Machine-learning estimates, not calculations

Compound; Space group; System; Method; Remark; Result
3C-SiC; -; complex of germanium in place of one silicon atom and a missing silicon atom; estimated HSE06; shallow levels aren't counted; (+1/0) level measured from the valence band maximum 0.06 eV
zinc-blende ZnTe; -; Be on Zn's site next to Nb on Zn's site; ML-HSE06; shallow levels aren't counted; E(+1/0) − E_VBM 1.3 eV
corundum (Al2O3); -; nearest-neighbor pair of a Fe_i interstitial and substitutional Cl on the O sublattice; estimated HSE06; shallow levels aren't counted; transition level above valence band (+2/+1) 4.4 eV
hexagonal La2O3; -; one Cu atom in place of a host La atom paired with the Si_O substitutional defect at nearest-neighbour distance; ML-HSE06; shallow levels aren't counted; transition level above valence band (+2/0) 3.14 eV
h-BN; P63/mmc; niobium in place of one boron atom beside niobium at a boron site; estimated HSE06; shallow levels aren't counted; +1/0 charge-state transition energy above the VBM 2.81 eV
β-Ga2O3; -; Li at a Ga site next to Se substituting for O; ML-estimated HSE06; shallow levels aren't counted; thermodynamic charge transition level (+4/+2) from the valence band 1.52 eV
α-quartz GeO2; P3121; F on O's site next to Na on Ge's site; ML-HSE06; shallow levels aren't counted; transition level above valence band (0/-1) 2.28 eV
bulk 2H-WSe2; -; nearest-neighbour configuration of N at an interstitial site and Te on the Se sublattice; ML-HSE06; shallow levels aren't counted; thermodynamic charge transition level (0/-1) from the valence band 0.98 eV
InGaZnO4; P2/m; Zn at a site normally held by O immediately neighbouring the Sn-on-In substitution, an ordered alloy; ML-estimated HSE06; shallow levels aren't counted; energy of the +5/+3 transition above the valence band top 0.79 eV
sinoite (Si2N2O); -; complex of an I atom occupying a N site and Se replacing a N atom; estimated HSE06; shallow levels aren't counted; +1/-1 thermodynamic level (from VBM) 4.8 eV
alpha-quartz SiO2; P3221; Be on Si's site next to Sn on Si's site; ML-estimated HSE06; shallow levels aren't counted; transition level above valence band (+1/0) 0.2 eV
tetragonal SrTiO3; -; Al on Ti's site next to La on Ti's site; estimated HSE06; shallow levels aren't counted; transition level above valence band (0/-2) 0.87 eV
C; Fd-3m; interstitial K next to a Na atom at an interstitial site; ML-HSE06; shallow levels aren't counted; transition level above valence band (+2/0) 4.65 eV
cuprite Cu2O; -; nearest-neighbour configuration of one P atom in place of a host Cu atom and P on the O sublattice; ML-HSE06; shallow levels aren't counted; 0/-1 thermodynamic level (from VBM) 1.8 eV
wurtzite AlN; P63mc; Mo_Al-Zn_Al complex; surrogate HSE06; shallow levels aren't counted; +2/+1 thermodynamic level (from VBM) 1.48 eV
zinc-blende CdTe; -; empty Cd lattice site as a nearest neighbour of W substituting for Cd; surrogate HSE06; shallow levels aren't counted; ε(0/-1) above the valence band maximum 1.16 eV
cubic Y2O3; Ia-3; empty O lattice site in the first coordination shell of Ga at a site normally held by Y; ML-predicted HSE06; shallow levels aren't counted; transition level above valence band (-1/-2) 5.1 eV
wurtzite GaN; P63mc; Fe_Ga-C_i complex; surrogate HSE06; shallow levels aren't counted; ε(+1/0) − E_V 1.79 eV
fluorite CaF2; -; As_F-Ga_F complex; ML-HSE06; shallow levels aren't counted; energy of the +1/0 transition above the valence band top 4.76 eV
Hf0.5Zr0.5O2 in hafnia's polar orthorhombic form, with Hf and Zr in alternate (001) planes; -; Na on the Hf sublattice next to Na substituting for Zr; surrogate HSE06; shallow levels aren't counted; location of ε(+1/0) above the valence band edge 0.64 eV
wurtzite ZnO; P63mc; Re_Zn-Cu_i pair; ML-HSE06; shallow levels aren't counted; ε(+5/+4) referenced to the valence band edge 0.06 eV
zinc-blende GaAs; -; substitutional Sn on the Ga site immediately neighbouring a single Li interstitial; ML-estimated HSE06; shallow levels aren't counted; transition level above valence band (+2/0) 1.21 eV
zinc-blende GaP; F-43m; W on Ga's site next to a vacancy of P; ML-estimated HSE06; shallow levels aren't counted; location of ε(0/-1) above the valence band edge 1.26 eV
diamond-cubic Ge; Fd-3m; one Hf atom in place of a host Ge atom immediately neighbouring substitutional S on the Ge site; ML-estimated HSE06; shallow levels aren't counted; position of the +2/+1 level above the VBM 0.2 eV